ML-HSE predicts that Rb2Hf5Nb2Ga4O22 in No. 2 has an optical dielectric constant of 3.37.
ML-r2SCAN+rVV10 with HSE06 band edges predicts that F-43m TiCoSb(110) on P4/mmm Ca3BN3(110) has a valence-band offset (film minus the substrate) of 0.27 eV.
ML-HSE gives glassy (Ta2O5)0.342(SiO2)0.336(SrO)0.322 (remark: a learned potential made the glass) an estimated E_gap (incl. tail states) of 4.95 eV.
ML-r²SCAN gives Ba8ZnIn2 in No. 190 an estimated VBM–CBM gap of 0.00 eV.
ML-r²SCAN gives a (311) slab of Ca2In3Ag in No. 225 a surface energy γ of 0.72 J m-2.
ML-HSE06 + SOC gives the Ga0.3125Al0.6875P/Ga0.375Al0.625P heterojunction on GaSb(110) (remark: this method failed a lab check) a valence-band offset (first layer minus the second layer) of -0.03 eV.
ML-r2SCAN with HSE06 band edges gives the LaC2–Cd2SeTe(110) interface (remark: this method failed a lab check) a Schottky barrier height for electrons of -0.35 eV.
ML-HSE06 + SOC predicts that CdS0.4375Se0.4375Te0.125/AlAs on GaAs(001) (remark: this method failed a lab check) has a valence-band offset (first layer minus the second layer) of -0.15 eV.
ML-r²SCAN predicts that the (001) surface of Ca2TiO4 in Pbca has an ionization potential (IP) of 4.52 eV.
ML-r2SCAN+rVV10 gives a (0001) slab of TbAl2Cu2 in No. 164 a surface energy γ of 1.76 J m-2.
ML-r2SCAN with HSE06 band edges gives the Sc5Si3–InGaAs2(001) interface (remark: this method failed a lab check) a Schottky barrier height for electrons of -0.24 eV.
ML-r2SCAN with HSE06's shift predicts that glassy Si0.56Al0.44O1.124N0.437 (remark: a learned potential made the glass; this method failed a lab check) has an estimated Tauc bandgap Eg of 5.51 eV.